Neural-network predictions for possibly hypothetical materials (not simulated directly).

With ML-r²SCAN+rVV10, we obtain for BiBaMg2VO4(PO4)2 (space group P-3) a shear modulus μ of 40.3 GPa.
Calculations on CaAlNbO5 (space group C2/c) with ML-r2SCAN yield an incompressibility of 123 GPa.
With ML-r2SCAN, we obtain for a crystalline IrPtC2/a-HfO2 gate stack (remark: a learned potential made the glass; this method failed a lab check) a WF_eff of 4.69 eV.
With ML-r2SCAN, we obtain for a-La2O3-BaO (molar ratio 37:63) (remark: a learned potential made the glass) a static relative permittivity of 20.7.
With ML-r²SCAN with HSE06 band edges, we obtain for F on O's site in MgMoO4 (space group C2/m) (in the growth that favours it most) (remark: further charges may be stable) a defect formation energy at mid-gap of 0.44 eV.
Calculations on a CrB contact to CdSe(10-10) with ML-r2SCAN yield an interfacial energy γ of 2.18 J/m^2.
Calculations on the (110) surface of strontium manganese hafnium oxide Sr2MnHfO6 (space group C2/m) with ML-r2SCAN yield an ionization potential of 4.46 eV.
With ML-HSE06, we obtain for rock-salt terbium antimonide (remark: 4f levels left out) a predicted band gap of 0.00 eV.
With ML-r²SCAN with HSE06 band edges, we obtain for the point defect V_Hf in titanium hafnium oxide Ti3Hf7O20 (space group Cmmm) (remark: further charges may be stable) a (+/0) level relative to the valence band maximum of 0.97 eV.
With ML-r²SCAN+rVV10 with HSE06 band edges, we obtain for Ag(111) on CaZrO3(001) (orthorhombic perovskite structure) an electron Schottky barrier of 2.10 eV.
Calculations on Sc4Cu2AgBiP2S6 (space group P-1) with ML-r2SCAN yield a me* of 0.57 m0.
With an ML model of a dielectric-dependent hybrid + SOC, we obtain for PbTiO3/Na0.5Ag0.5Sb0.75Nb0.25O3 on SrSn0.5Ti0.5O3(001) (remark: this method failed a lab check) a valence-band edge of PbTiO3 above that of Na0.5Ag0.5Sb0.75Nb0.25O3 of 0.85 eV.
Calculations on C2H8NBr (space group P21/m) with ML-r²SCAN+rVV10 yield a formation enthalpy of -0.33 eV/atom.
Calculations on As2Ge2S7 (space group Cmcm) with ML-r²SCAN+U yield a me* of 0.72 m0.
With ML-r²SCAN+rVV10, we obtain for P21/m Nb2Se3(10-1) grown on I4/mmm TiGa3(112) (remark: this method failed a lab check) an interfacial work of separation of 0.93 J/m^2.
With ML-r2SCAN, we obtain for the zinc tin oxide Zn3Sn2O7 (space group I4/mmm) a r2SCAN electronic dielectric constant of 4.37.